Estimates from a network trained on simulations for possibly hypothetical materials (not calculations)

With ML-r²SCAN with HSE06 band edges, we obtain for a Sr_Ag center in monoclinic Ag2Ga2TeS3 (space group C2, #5) (growth conditions most conducive to defect formation) (remark: further charges may be stable) a ΔEf(q = -1) with the Fermi energy at the VBM of 4.45 eV. Calculations on rhombohedral Rh4GaTeS2 (space group R-3m, #166) with ML-DFT (r2SCAN) yield a longitudinal wave speed cL of 4.62 km s⁻¹.